# Approximate values from a learned model for known or invented materials

- Zr$_{2}$CoNiSb$_{2}$ in No. 122: ML-DFT-r2SCAN spectral width of the indefinite-permittivity range 0.00 eV
- Ca21La3Y2Pd14 in Cm: ML-DFT-r2SCAN spectral width of the indefinite-permittivity range 0.00 eV
- V3Cu4Sn2 in C2/m: ML-DFT-r2SCAN spectral width of the indefinite-permittivity range 0.00 eV
- Ca$_{2}$LaCd$_{3}$ in No. 25: ML-DFT-r2SCAN spectral width of the indefinite-permittivity range 0.00 eV
- GdAg$_{6}$As$_{4}$ in No. 139: ML-DFT-r2SCAN spectral width of the indefinite-permittivity range 0.00 eV
- Sc2PdCoGa4 in Amm2: ML-DFT-r2SCAN spectral width of the indefinite-permittivity range 0.00 eV
- V2RhPd in Immm: ML-DFT-r2SCAN spectral width of the indefinite-permittivity range 0.00 eV
- La$_{3}$Zr$_{2}$Sc$_{3}$Nb$_{2}$N$_{10}$ in No. 123: ML-DFT-r2SCAN spectral width of the indefinite-permittivity range 0.00 eV
- La$_{2}$Au$_{3}$As in No. 69: ML-DFT-r2SCAN spectral width of the indefinite-permittivity range 0.00 eV
- Mn$_{8}$ZnIn$_{3}$Si$_{3}$Sn in No. 13: ML-DFT-r2SCAN spectral width of the indefinite-permittivity range 0.00 eV
- Y$_{2}$PdPt$_{3}$In$_{2}$ in No. 156: ML-DFT-r2SCAN spectral width of the indefinite-permittivity range 0.00 eV
- Zr$_{2}$Pt$_{3}$SrSi$_{4}$ in No. 115: ML-DFT-r2SCAN spectral width of the indefinite-permittivity range 0.00 eV
- Ba$_{2}$FePt$_{4}$Si$_{4}$ in No. 25: ML-DFT-r2SCAN spectral width of the indefinite-permittivity range 0.00 eV
- MgNbAlIn in Cmcm: ML-DFT-r2SCAN spectral width of the indefinite-permittivity range 0.00 eV
- Mo$_{2}$PSn in No. 160: ML-DFT-r2SCAN spectral width of the indefinite-permittivity range 0.00 eV
- TiV$_{2}$Mn$_{2}$ in No. 139: ML-DFT-r2SCAN spectral width of the indefinite-permittivity range 0.00 eV